Estimates, from a fitted model

# ML-estimated band gap [electronvolts]
VBi0.6As0.4Se2O8: 2.39
Sm2NiO4: 3.40
NaBiSO: 1.46
As2Rh0.9Co0.1: 0.88
Sr12GaN9: 1.24
Ba2Bi2Se5: 0.88
Y2Te3: 1.15
Cs3Sb2Br5.2I3.8: 2.23
Lu0.1Tb0.9VO4 (I4_1/amd, #141): 3.60
Ce2WN4: 1.65
Li2TeRuO6: 1.55
Bi0.77Sb1.23Se3: 0.91
SrLa2Te2S2O14: 4.85
Eu0.99Yb0.01F2: 3.30
NaMnSe0.04O1.96: 2.20
Er2.4Dy0.6B0.5SiS7: 2.57